A fitted model's guesses for possibly hypothetical materials

We ran ML-HSEsol on Cs₁₆Ag₇Ru₈InBr₄₈ (R3, rhombohedral) and found that its predicted electronic band gap is 1.39 eV.

When Zn₃CdS₄ (I-42m, tetragonal) is calculated with ML-DD-RSH-CAM with spin-orbit coupling, the predicted electronic band gap is 3.60 eV.

We ran ML-HSE on Li₃Ti₂Pb₅F₂₃ (Cm, monoclinic) and found that its predicted electronic band gap is 4.20 eV.

We ran ML-GW (G₀W₀@r2SCAN) on nickel tungsten oxide (Cmcm, orthorhombic) and found that its predicted electronic band gap is 4.63 eV.